Estimated by a model fitted to DFT

Crystal	Method	Ideal work of separation (W_sep) [J/m2]
Pnma neodymium orthoborate (100) covered by P4₁2₁2 silica (101)	ML-r2SCAN+rVV10	2.69
Fm-3m LaMg₃ (111) covered by Fd-3m SrPd₂ (111)	ML-r2SCAN+rVV10	2.48
Fd-3m silicon (111) covered by Fm-3m holmium nitride (100)	ML-r2SCAN+rVV10	1.94
Cmc2₁ aluminum tetraoxycarbide (110) covered by P2₁ ditellurium pentoxide (001)	ML-r2SCAN+rVV10	1.4
I4/mmm Sr3Ti2O7(001) on I4/mmm Cs2HgO2(001)	ML-r2SCAN+rVV10	0.27
F-43m YPtSb(100) on Fm-3m CaTe(100)	ML-r2SCAN+rVV10	1.39
P6222 NbSi2(0001) on P6/mmm YCo5(0001)	ML-r2SCAN+rVV10	5.27
Cmcm hafnium digermanide (010) covered by P-62m Pd₂Ge (10-10)	ML-r2SCAN+rVV10	2.85